## Mo6Ni16Ge7 (space group Fm-3m)
ML-r2SCAN results
predicted bandgap energy: 0.00 eV